# Properties predicted by machine learning for known or invented materials

crystal & method & remark & work of separation [J/m²] \\
\hline
Sb(0001) deposited on N-terminated Ti3AlN(001) & ML-r2SCAN+rVV10 & this method failed a lab check & 1.01 \\
Y(0001) on SrMoO4(112) (scheelite structure) & ML-r2SCAN+rVV10 & this method failed a lab check & 2.46 \\
Sb(0001) on SrF2(111) (fluorite structure) & ML-r2SCAN+rVV10 & this method failed a lab check & 0.21 \\
Au(111) on K-ended KMgF3(001) (cubic perovskite structure) & ML-r2SCAN+rVV10 & this method failed a lab check & 0.35 \\
Fe(110) on Ta2C(0001) (anti-CdI2 structure) & ML-r2SCAN+rVV10 & this method failed a lab check & 5.36 \\
Cu(111) deposited on Si-terminated Mo3Si(110) & ML-r2SCAN+rVV10 & this method failed a lab check & 3.19 \\
Ir(111) on Nb2O5(110) (B-type pentoxide structure) & ML-r2SCAN+rVV10 & this method failed a lab check & 1.23 \\
Ga(010) on W5Si3(101) (W5Si3 structure) & ML-r2SCAN+rVV10 & this method failed a lab check & 2.87 \\
Pt(111) on N-ended Ta2N(11−21) (ε-Fe2N structure) & ML-r2SCAN+rVV10 & this method failed a lab check & 3.21 \\
Pd(111) deposited on NaTaO3(010) & ML-r2SCAN+rVV10 & this method failed a lab check & 0.74 \\
Cd(0001) deposited on Si2N2O(110) & ML-r2SCAN+rVV10 & this method failed a lab check & 1.01 \\
Ce(001) deposited on Ta-terminated Ta2N(10−11) & ML-r2SCAN+rVV10 & this method failed a lab check & 3.59 \\